{"compound": "tetragonal BeZnSi2P4", "space_group": "I-4, #82", "system": "H_{i}", "method": "an ML model of the study of a defect (r2SCAN, against HSE06's band edges)", "remark": "further charges may be stable", "defect formation energy (DFE) with EF at the center of the band gap, under defect-favoring growth conditions [eV]": 1.74}
{"compound": "CaGeSe2", "space_group": "I41/amd", "method": "ML-r2SCAN+rVV10", "bulk modulus B [GPa]": 56}
{"compound": "monoclinic GaGe3N5", "space_group": "P21, #4", "system": "Ge_Ga–Ga_Ge double antisite, charge: 0", "method": "ML-DFT-r2SCAN", "E_f (close antisite pair) [eV]": 0.49}
{"compound": "hexagonal Th2Fe8Co16Au", "space_group": "P-6, #174", "method": "ML-DFT-r2SCAN", "bulk modulus B [GPa]": 164}
{"compound": "amorphous C62Zn38 oxide", "method": "ML-r2SCAN+rVV10", "remark": "a learned potential made the glass", "modulus of elasticity in tension [GPa]": 55}
{"compound": "Er3Si5/CdTe(001) interface", "method": "ML-r2SCAN with HSE06 band edges", "remark": "this method failed a lab check; 4f levels left out", "Schottky barrier height for electrons [eV]": 0.18}
{"compound": "MoPd12Zn3", "space_group": "P-1", "method": "ML-DFT-r2SCAN", "bulk modulus B [GPa]": 180}
{"compound": "amorphous SiO2/HfO2 with an oxide layer of 50% In and 50% Sr", "method": "ML-DFT-r2SCAN", "remark": "a learned potential made the glass; this method failed a lab check; the HfO2 is largely crystalline", "ΔVt [V]": -0.776}